Surrogate-model predictions

We ran surrogate r2SCAN+rVV10 on the orthorhombic Hf3AlN(001)/orthorhombic Pd2B(110) interface and found that its work of separation is 3.37 J/m².

We ran surrogate r2SCAN+rVV10 on the tetragonal K2PtCl4(111)/orthorhombic LaAsTe(001) interface and found that its work of separation is 0.61 J/m².

We ran surrogate r2SCAN+rVV10 on the rhombohedral Bi(0001)/anti-ThCr2Si2-type La2BiO2(101) interface and found that its work of separation is 0.59 J/m².

When the orthorhombic AuSn4(010)/cubic ZrMo2(111) interface is calculated with surrogate r2SCAN+rVV10, the work of separation is 3.56 J/m².

When Cmcm TiSi2(021) on Fm-3m BaF2(110) is calculated with surrogate r2SCAN+rVV10 (remark: this method failed a lab check: work of separation), the work of separation is 0.41 J/m².

When the cubic BAs(100)/rhombohedral AlF3(01-12) interface is calculated with surrogate r2SCAN+rVV10, the work of separation is 0.49 J/m².

When the CrSi2-type TaGe2(10-11)/tetragonal TiAl(101) interface is calculated with surrogate r2SCAN+rVV10, the work of separation is 3.1 J/m².

We ran surrogate r2SCAN+rVV10 on the cubic YPd3(110)/hexagonal MoN(10-10) interface and found that its work of separation is 3.01 J/m².

When the cubic LuMg(111)/NaCl-type PaN(111) interface is calculated with surrogate r2SCAN+rVV10, the work of separation is 2.4 J/m².

When the face-centered cubic Ni(100)/tetragonal FePt(001) interface is calculated with surrogate r2SCAN+rVV10, the work of separation is 4.45 J/m².

When the tetragonal Nb3Si2(111)/cubic ScPdSb(110) interface is calculated with surrogate r2SCAN+rVV10 (remark: this method failed a lab check: work of separation), the work of separation is 2.56 J/m².

We ran surrogate r2SCAN+rVV10 on a Cu(111) coating on TiSi2(001) (C54 structure) (remark: this method has passed no lab check, and failed one on pairs that react) and found that its work of separation is 3.1 J/m².

When an AgMg(110) coating on Al-terminated V2AlC(0001) (211 MAX type) is calculated with surrogate r2SCAN+rVV10 (remark: this method has passed no lab check, and failed one on pairs that react), the work of separation is 2.38 J/m².

When the tetragonal VNi3(112)/rhombohedral Al2O3(0001) interface is calculated with surrogate r2SCAN+rVV10 (remark: this method failed a lab check: work of separation), the work of separation is 1.97 J/m².

When the cubic TaN(100)/cubic BaS(100) interface is calculated with surrogate r2SCAN+rVV10 (remark: this method failed a lab check: work of separation), the work of separation is 0.95 J/m².

We ran surrogate r2SCAN+rVV10 on the orthorhombic CuTe(001)/chalcopyrite AgAlTe2(110) interface (remark: this method failed a lab check: work of separation) and found that its work of separation is 0.18 J/m².

When the cubic HoTl(111)/B2 PrCd(111) interface is calculated with surrogate r2SCAN+rVV10, the work of separation is 2.43 J/m².

When the γ-Li3PO4(100)/orthorhombic Ag2SO4(001) interface is calculated with surrogate r2SCAN+rVV10, the work of separation is 1.01 J/m².

We ran surrogate r2SCAN+rVV10 on the L12 NbRh3(100)/monoclinic Nb2Se(001) interface and found that its work of separation is 2.56 J/m².

When P63/mmc Ti(0001) on P42/mmc PtS(110) is calculated with surrogate r2SCAN+rVV10 (remark: this method failed a lab check: work of separation), the work of separation is 4.14 J/m².

We ran surrogate r2SCAN+rVV10 on Na(110) on Sn-ended Ti2SnC(0001) (211 MAX structure) (remark: this method has passed no lab check, and failed one on pairs that react) and found that its work of separation is 1.4 J/m².

When the cubic LaRh2(111)/rhombohedral Bi(01-12) interface is calculated with surrogate r2SCAN+rVV10, the work of separation is 2.2 J/m².

When the monoclinic MoO2(10-1)/tetragonal MgF2(110) interface is calculated with surrogate r2SCAN+rVV10 (remark: this method failed a lab check: work of separation), the work of separation is 1.07 J/m².

When P-6m2 ZrTe(10-11) on Pm-3m YAg(100) is calculated with surrogate r2SCAN+rVV10, the work of separation is 2.25 J/m².